ML estimates for known or invented materials.

* Ba3MgO9SiW (P63mc), neutral oxygen vacancy, O-rich regime: ML-r²SCAN energy of formation 5.76 eV
* MgMnN5Re3 (P63mc), neutral nitrogen vacancy, N-rich regime: ML-r²SCAN energy of formation 1.01 eV
* InLu3P4 (I-42m), neutral phosphorus vacancy, P-rich regime: ML-r²SCAN energy of formation 2.73 eV
* Cu2SiTe3 (Cc), neutral copper vacancy, Cu-rich regime: ML-r2SCAN+rVV10 energy of formation -0.07 eV
* Al4C2SeS (I-4), neutral C vacancy, C-rich: ML-r²SCAN energy of formation 2.84 eV
* CEr2Fe2Ge2 (C2/m), neutral carbon vacancy, C-rich regime: ML-r²SCAN energy of formation 1.74 eV
* N7O4Si9 (P21), neutral oxygen vacancy, O-rich regime: ML-r²SCAN energy of formation 5.47 eV
* Li2Se4SnZn (I-42m), neutral zinc vacancy, Zn-rich regime: ML-r²SCAN energy of formation 3.61 eV
* AlCu2La2 (C2/c), neutral copper vacancy, Cu-rich regime: ML-r²SCAN energy of formation 0.75 eV
* AlSiTe3 (R-3), neutral tellurium vacancy, Te-rich regime: ML-HSE06+D3 energy of formation 1.97 eV
* Zn4MnIn2Te8 (I-4m2), neutral Zn vacancy, Zn-rich: ML-r2SCAN+rVV10 energy of formation 2.20 eV
* Co3P (P6322), neutral Co vacancy, Co-rich: ML-r²SCAN energy of formation 0.65 eV
* Sc2VO4(AsO4) (P-1), neutral O vacancy, O-rich: ML-r²SCAN energy of formation 1.97 eV
* Al20CaZr2 (Fd-3m), neutral aluminum vacancy, Al-rich regime: ML-r²SCAN energy of formation 0.42 eV
* Pd2Rh5Ru (I4/mmm), neutral rhodium vacancy, Rh-rich regime: ML-r²SCAN energy of formation 1.62 eV
* YFeSi (F-43m), neutral Fe vacancy, Fe-rich: ML-r2SCAN+rVV10 energy of formation 0.12 eV
* Al3CNb3 (Fd-3m), neutral aluminum vacancy, Al-rich regime: ML-r²SCAN energy of formation 1.65 eV
* SrTe6Y5 (P4/m), neutral tellurium vacancy, Te-rich regime: ML-r²SCAN energy of formation 3.91 eV
* CSnTi2 (P63/mmc), neutral carbon vacancy, C-rich regime: ML-r²SCAN energy of formation 3.47 eV
* CsO6TaTe (Immm), neutral oxygen vacancy, O-rich regime: ML-r²SCAN energy of formation 2.47 eV
* AgTaWO6 (Ima2), neutral O vacancy, O-rich: ML-HSE06 energy of formation 4.23 eV
* Ba2N8NbTe5Zr10 (I4/mmm), neutral tellurium vacancy, Te-rich regime: ML-r²SCAN energy of formation 2.87 eV
* O21Sr9W4 (R-3c), neutral tungsten vacancy, W-rich regime: ML-r²SCAN energy of formation 14.11 eV
* Na6P4W (P63mc), neutral sodium vacancy, Na-rich regime: ML-r²SCAN energy of formation 1.85 eV